Surrogate-model predictions

We ran estimated HSE06 on the nearest-neighbour pair of the F vacancy and Y at a site normally held by Ca in CaF2 (Fm-3m) (remark: shallow levels aren't counted) and found that its transition level above valence band (+1/0) is 7.47 eV.

We ran estimated HSE06 on the nearest-neighbour configuration of the Na-on-Ga substitution and Mn occupying one Ga site in wurtzite GaN (remark: shallow levels aren't counted) and found that its ε(-2/-3) measured down from the conduction band edge is 0.25 eV.

When As_int [+3] in zinc-blende ZnS is calculated with ML-predicted r2SCAN, the activation energy for migration is 1.18 eV.

When B at a Si site next to substitutional Ga on the Si sublattice in β-SiC is calculated with surrogate HSE06 (remark: shallow levels aren't counted), the -1/-2 charge-state transition energy above the VBM is 1.04 eV.

We ran ML-estimated HSE06 on a complex of a Hf atom occupying an Al site and a Cr interstitial in wurtzite AlN (P63mc) and found that its binding energy for Hf_Al(0) + Cr_i(0) → Hf_Al–Cr_i(0) is 1.29 eV.

When the N_O–V_O complex in charge state 0 in HfO2 (Pca21) (polar orthorhombic) is calculated with ML-estimated r2SCAN, the diffusion barrier is 2.04 eV.

We ran ML-predicted HSE06 on Y on Zr's site next to interstitial Li in HfZrO4 (Pc) (an ordered alloy) (remark: shallow levels aren't counted) and found that its location of ε(0/-2) above the valence band edge is 5.33 eV.

When a complex of Ta substituting for Al and an extra, interstitial H atom in theta-Al2O3 (C2/m) is calculated with surrogate HSE06 (remark: shallow levels aren't counted), the 0/-1 charge-state transition energy above the VBM is 5.91 eV.